Calculated results with some random noise added

approximate HSE06 hybrid DFT predicts that Be$_\text{Si}$ in 3C-carborundum has a double acceptor level (-1/-2) below E$_c$ of 0.82 eV.
approximate HSE06 hybrid DFT predicts that a Si$_\text{Ga}$-v$_\text{In}$ pair in CuAu-type In$_{0.5}$Ga$_{0.5}$As (ordered mixed crystal) (remark: Si_Ga–v_In can rearrange into a lower defect; v_In can rearrange into a lower defect) has a complex binding energy (Si$_\text{Ga}^{+1}$ + v$_\text{In}^{-1}$ ⇌ (Si$_\text{Ga}$-v$_\text{In}$)$^{0}$, positive if bound) of 0.39 eV.
approximate HSE06 hybrid DFT gives a Si$_\text{Zr}$-O$_\text{i}$ pair in monoclinic zirconium oxide (P2$_1$/c) (remark: the host may rearrange around Si_Zr–O_i(+2)) a complex binding energy (Si$_\text{Zr}^{0}$ + O$_\text{i}^{+2}$ ⇌ (Si$_\text{Zr}$-O$_\text{i}$)$^{+2}$, positive if bound) of 0.93 eV.
approximate r2SCAN meta-GGA predicts that migration of the Cu$_\text{Pt}$–v$_\text{Pt}$ pair in fcc platinum (Fm$\bar{3}$m) has a barrier to long-range migration in three dimensions of 1.04 eV.
approximate HSE06 hybrid DFT gives a N$_\text{O}$-Si$_\text{Hf}$ pair in HfSiO$_4$ (hafnium(IV) silicate) (I4$_1$/amd) a transition level (+3/+1) above E$_v$ of 2.08 eV.
approximate HSE06 hybrid DFT predicts that Ca on Hf's site next to interstitial F in monoclinic HfO2 (P21/c) (remark: Ca_Hf–F_i(-1) can rearrange into a lower defect; the host may rearrange around Ca_Hf–F_i(-1); Ca_Hf–F_i can rearrange into a lower defect; the host may rearrange around Ca_Hf(0); F_i can rearrange into a lower defect) has a complex binding energy (Ca$_\text{Hf}^{0}$ + F$_\text{i}^{-1}$ ⇌ (Ca$_\text{Hf}$-F$_\text{i}$)$^{-1}$, positive if bound) of 1.81 eV.
approximate HSE06 hybrid DFT gives a Ga$_\text{Al}$-Zr$_\text{Al}$ pair in wurtzite aluminium nitride a complex binding energy (Ga$_\text{Al}^{0}$ + Zr$_\text{Al}^{-1}$ ⇌ (Ga$_\text{Al}$-Zr$_\text{Al}$)$^{-1}$, positive if bound) of 0.03 eV.
approximate HSE06 hybrid DFT gives a B$_\text{Si}$-v$_\text{Si}$ pair in elemental silicon-I (remark: the host may rearrange around v_Si(-2)) a complex binding energy (E$_F$ at the CBM, positive if bound) of -0.39 eV.
approximate HSE06 hybrid DFT gives Hf on Si's site next to Hf on Si's site in β-Si3N4 (P63/m) a complex binding energy (Hf$_\text{Si}^{0}$ + Hf$_\text{Si}^{0}$ ⇌ (Hf$_\text{Si}$-Hf$_\text{Si}$)$^{0}$, positive if bound) of 0.15 eV.
approximate HSE06 hybrid DFT predicts that Ga on Al's site next to N on O's site in α-Al2O3 (R-3c) (remark: Ga_Al–N_O(+4) may not be converged) has a transition level (+4/+3) above E$_v$ of 0.53 eV.
approximate HSE06 hybrid DFT gives a vacancy of Ga next to interstitial H in beta-Ga2O3 (C2/m) (remark: v_Ga–H_i can rearrange into a lower defect; the host may rearrange around v_Ga(-2); v_Ga can rearrange into a lower defect) a complex binding energy (v$_\text{Ga}^{-2}$ + H$_\text{i}^{+1}$ ⇌ (v$_\text{Ga}$-H$_\text{i}$)$^{-1}$, positive if bound) of 2.51 eV.
approximate HSE06 hybrid DFT predicts that an Al$_\text{Hf}$-Sc$_\text{Hf}$ pair in ordered Hf$_{0.5}$Zr$_{0.5}$O$_2$ (Pc) (ordered mixed crystal) (remark: the host may rearrange around Al_Hf–Sc_Hf(+1); the host may rearrange around Al_Hf(+1)) has a complex binding energy (Al$_\text{Hf}^{+1}$ + Sc$_\text{Hf}^{0}$ ⇌ (Al$_\text{Hf}$-Sc$_\text{Hf}$)$^{+1}$, positive if bound) of 1.61 eV.